| Crystal | Functional | Remark | Result |
|---|---|---|---|
| interface of GaAsSb (93.75% Sb) with In0.8125Al0.1875As0.9375Sb0.0625, coherently strained to (001)-oriented GaAs0.5625Sb0.4375 | ML-HSE06 with spin–orbit coupling | this method failed a lab check | conduction band offset (In0.8125Al0.1875As0.9375Sb0.0625 relative to GaAs0.0625Sb0.9375) -0.74 eV |
| interface of Hg0.5625Zn0.4375S0.5Se0.5 with AlP, coherently strained to (110)-oriented Al0.5625Ga0.4375As | ML-HSE06 with spin–orbit coupling | this method failed a lab check | conduction band offset (AlP relative to Hg0.5625Zn0.4375S0.5Se0.5) 0.87 eV |